Crystal & Symmetry & Method & Result \\
\hline
F2O4SSn & P21/c & ML-r2SCAN and r2SCAN+rVV10 & clamped-ion dielectric permittivity ε(∞) 2.59 \\
ordered CdTe0.25Se0.25S0.5 & I-42m & ML-r2SCAN and r2SCAN+rVV10 & clamped-ion dielectric permittivity ε(∞) 6.35 \\
Bi2O4SeSi & Pbcm & ML-HSE06 & clamped-ion dielectric permittivity ε(∞) 6.11 \\
F6MgRu & P-1 & ML-HSE06 & clamped-ion dielectric permittivity ε(∞) 2.38 \\
CrS3Sc & R-3 & ML-r²SCAN & optical dielectric constant calculated with r2SCAN 9.5 \\
BaNiO6Te & P312 & ML-r2SCAN+U & clamped-ion dielectric permittivity ε(∞) 4.66 \\
O8P2ScY & I-4m2 & ML-r²SCAN & clamped-ion dielectric permittivity ε(∞) 3.34 \\
PbSnO4 & Cmmm & ML-r²SCAN & optical dielectric constant calculated with r2SCAN 5.35 \\